Estimates for ideal, clean interfaces

- PbTe(100) covered by PaIr3(100): ML-predicted r²SCAN+rVV10 (remark: this method failed a lab check: work of separation) work per unit area to separate the interface into two free surfaces 2.4 J m-2